Machine-learning estimates, not calculations

monoclinic HfO2 (space group P21/c), B on Hf's site next to interstitial C; surrogate HSE06 hybrid DFT (remark: shallow levels aren't counted); transition level below conduction band (0/-1): 2.01 eV